Task: estimate the ML-r2SCAN result for Pb2Cu3Ge in P6_3/mmc, no. 194.
Answer: ε″ (interband, 0.5 eV) 104

Q: What does ML-r2SCAN give for Sc4Co2InGe4 in C2/m, no. 12?
A: The ε″ (interband, 0.5 eV) is 36.1.

Task: estimate the ML-r2SCAN result for Ca3Pd2Si2 in Pbcm, no. 57.
Answer: ε″ (interband, 0.5 eV) 34.9

Task: estimate the ML-r2SCAN result for L21 ScNi2Ga.
Answer: ε″ (interband, 0.5 eV) 38.5

Q: What does ML-r2SCAN give for Sn2Sb4Pd3Au6 in P4/nmm, no. 129?
A: The ε″ (interband, 0.5 eV) is 112.

Task: estimate the ML-r2SCAN result for BaCa2Cu2GePt4 in I4/mmm.
Answer: ε″ (interband, 0.5 eV) 41.5

Q: What does ML-r2SCAN give for Y2RuIrGa in P-3m1, no. 164?
A: The ε″ (interband, 0.5 eV) is 62.

Q: What does ML-r2SCAN give for Mg3Sc2As3 in Cmme, no. 67?
A: The ε″ (interband, 0.5 eV) is 16.6.

Task: estimate the ML-r2SCAN result for Sc4Ga2O in I4/mmm, no. 139.
Answer: ε″ (interband, 0.5 eV) 27.0

Q: What does ML-r²SCAN+rVV10 give for GeSbTe2 in P4/mmm?
A: The ε″ (interband, 0.5 eV) is 85.

Task: estimate the ML-r2SCAN result for La4RhZnGa2 in R-3m.
Answer: ε″ (interband, 0.5 eV) 67

Q: What does ML-r2SCAN give for ScMgZr4 in Immm, no. 71?
A: The ε″ (interband, 0.5 eV) is 67.

Task: estimate the ML-r2SCAN result for TlIn4Ga3Pt4Au4 in Pnma, no. 62.
Answer: ε″ (interband, 0.5 eV) 112

Q: What does ML-r2SCAN give for Ir2GeAs in Pmc2_1, no. 26?
A: The ε″ (interband, 0.5 eV) is 4.6.

Q: What does ML-r2SCAN give for Ti3MnRu2 in P4/mmm, no. 123?
A: The ε″ (interband, 0.5 eV) is 46.

Q: What does ML-r2SCAN give for Sr2MgIn in P4/mmm, no. 123?
A: The ε″ (interband, 0.5 eV) is 67.

Task: estimate the ML-r2SCAN result for Ga5Ni5PtRh in Cmmm, no. 65.
Answer: ε″ (interband, 0.5 eV) 52

Task: estimate the ML-r2SCAN result for Y4ZnHgPd6 in P31m, no. 157.
Answer: ε″ (interband, 0.5 eV) 95

Task: estimate the ML-r2SCAN result for Hf3ScIr4Pt8 in P2/m, no. 10.
Answer: ε″ (interband, 0.5 eV) 64

Q: What does ML-r2SCAN give for Co2Pd3RuS8 in P1, no. 1?
A: The ε″ (interband, 0.5 eV) is 24.9.

Q: What does ML-r2SCAN give for Sc3PtTi2TcGe2 in Cmm2, no. 35?
A: The ε″ (interband, 0.5 eV) is 44.9.

Q: What does ML-r2SCAN give for Pd5C3 in P-3m1?
A: The ε″ (interband, 0.5 eV) is 48.

Task: estimate the ML-r2SCAN result for Ni3Si15Ge4 in Im-3m, no. 229.
Answer: ε″ (interband, 0.5 eV) 57

Q: What does ML-r2SCAN give for TiTaNiAu in P4mm, no. 99?
A: The ε″ (interband, 0.5 eV) is 18.3.